Machine-learning estimates, not calculations

surrogate DFT-HSE06 predicts that Fe on Al's site next to interstitial F in α-Al2O3 in R-3c (remark: shallow levels aren't counted) has a transition level ε(+/0) measured from the VBM of 1.03 eV. surrogate DFT-HSE06 gives a defect pair of substitutional silicon on the gallium site and cobalt at an interstitial site (Si(Ga)–Co(i)) in wurtzite gallium(III) nitride in #186 an Eb (positive = bound) for neutral pair from neutral constituents of -0.5 eV. ML-estimated DFT-HSE06 gives Al on Hf's site next to Cu on Hf's site in monoclinic HfO2 in P21/c (remark: shallow levels aren't counted) a transition level ε(3−/4−) measured from the VBM of 3.42 eV. ML-estimated DFT-r2SCAN gives vacancy-mediated gallium diffusion on the silicon sublattice in Si (elemental silicon) in #227 (diamond-cubic, 1+ charge state) a migration barrier of 1.66 eV. ML-predicted DFT-HSE06 predicts that a defect pair of substitutional potassium on the zirconium site and a zirconium vacancy (K(Zr)–V(Zr)) in monoclinic zirconium oxide has an Eb (positive = bound) for K(Zr)^- + V(Zr)^0 → (K(Zr)–V(Zr))^- of 2.24 eV. ML-predicted DFT-HSE06 predicts that a defect pair of iron at an interstitial site and oxygen at an interstitial site (Fe(i)–O(i)) in zinc-blende gallium(III) arsenide has an Eb (positive = bound) for Fermi energy at the conduction band edge of 0.31 eV. surrogate DFT-HSE06 predicts that a defect pair of substitutional fluorine on the arsenic site and substitutional silicon on the boron site (F(As)–Si(B)) in cubic boron monoarsenide in #216 (remark: shallow levels aren't counted) has a transition level ε(+/0) measured from the VBM of 0.84 eV. ML-estimated DFT-HSE06 predicts that a defect pair of potassium at an interstitial site and the oxygen self-interstitial (K(i)–O(i)) in α-quartz silicon dioxide has an Eb (positive = bound) for K(i)^+ + O(i)^- → (K(i)–O(i))^0 of 1.7 eV. estimated DFT-HSE06 gives a defect pair of copper at an interstitial site and potassium at an interstitial site (Cu(i)–K(i)) in zinc-blende ZnTe an Eb (positive = bound) for Cu(i)^+ + K(i)^+ → (Cu(i)–K(i))^2+ of -0.15 eV. ML-predicted DFT-HSE06 predicts that a defect pair of substitutional phosphorus on the molybdenum site and substitutional tungsten on the molybdenum site (P(Mo)–W(Mo)) in molybdenite (molybdenum(IV) sulfide) in #194 (remark: shallow levels aren't counted) has a transition level ε(0/−) measured from the VBM of 0.28 eV. surrogate DFT-HSE06 predicts that Ti on Si's site next to Ti on Si's site in β-Si3N4 in P63/m has an Eb (positive = bound) for neutral pair from neutral constituents of 0.09 eV. surrogate DFT-HSE06 gives a defect pair of substitutional lanthanum on the boron site and lithium at an interstitial site (La(B)–Li(i)) in h-boron nitride an Eb (positive = bound) for neutral pair from neutral constituents of 2.27 eV. surrogate DFT-HSE06 predicts that In on Ga's site next to Se on Sb's site in zinc-blende GaSb in F-43m has an Eb (positive = bound) for Fermi energy at the valence band edge of 0.18 eV. surrogate DFT-HSE06 gives a defect pair of substitutional iron on the lanthanum site and substitutional silicon on the lanthanum site (Fe(La)–Si(La)) in A-lanthanum(III) oxide an Eb (positive = bound) for neutral pair from neutral constituents of 2.38 eV. ML-predicted DFT-HSE06 gives a defect pair of substitutional germanium on the silicon site and chromium at an interstitial site (Ge(Si)–Cr(i)) in 4H-carborundum in #186 (remark: shallow levels aren't counted) a transition level ε(0/−) measured from the VBM of 2.96 eV. ML-estimated DFT-HSE06 predicts that a defect pair of nitrogen at an interstitial site and nitrogen at an interstitial site (N(i)–N(i)) in C (carbon) in #227 (remark: shallow levels aren't counted) has a transition level ε(+/0) measured from the VBM of 1.05 eV.